CsLi4YSi7O18 in P3m1, at 300 K
functional: ML-DFT-r2SCAN
isotopically pure lattice thermal conductivity: 3.1 W/mK

As₀.₁P₀.₀₇Te₀.₅₆S₀.₂₇ glass
functional: ML-r²SCAN+rVV10
remark: a learned potential made the glass
ΔEf: 0.1 eV/atom

In0.1875Al0.125Ga0.6875As/Ge on GaAs(001)
functional: ML-HSE06 + SOC
remark: this method failed a lab check
ΔEv (first layer relative to the second layer): -0.6 eV

NiSO₄ (nickel sulfate) in P2/c, monoclinic
functional: ML-GW (G0W0@r²SCAN)
predicted band gap: 4.9 eV

Cu₃P₄S₃Br₃ in Pnma, orthorhombic, Se(Br)
functional: ML-r²SCAN with HSE06 band edges
remark: further charges may be stable
(+/0) charge transition level above the VBM: 0.2 eV

rhombohedral RbNdO₂(0001) covered by γ′-Cu₃Al(100)
functional: ML-r²SCAN+rVV10
remark: this method failed a lab check
work of separation per unit area: 0.4 J/m²

interface of Ga₀.₃₇₅In₀.₆₂₅P with Si₀.₂₈₁₂₅Ge₀.₅₉₃₇₅Sn₀.₁₂₅, pseudomorphic on In₀.₁₂₅Al₀.₈₇₅As(001)
functional: ML-HSE06 + SOC
remark: this method failed a lab check
ΔEc (second layer relative to the first layer): 0.0 eV

RbPuBr₆ in C2/m, monoclinic
functional: ML-r²SCAN+rVV10
predicted band gap: 0.6 eV

AlN in P63mc, Ga on Al's site
functional: ML-DFT-HSE06
remark: further charges may be stable
(+/0) charge transition level above the VBM: 0.0 eV

Be3Zn2Cd3Te8 in P-43m
functional: ML-DFT-r2SCAN
bulk modulus B: 48 GPa

FeAl₃Sb₃Se in Pmm2, orthorhombic
functional: ML-DFT-HSE06
predicted band gap: 1.1 eV

RuSb on β-Ga2O3(100)
functional: ML-r²SCAN with HSE06 band edges
remark: this method failed a lab check
electron injection barrier: 1.0 eV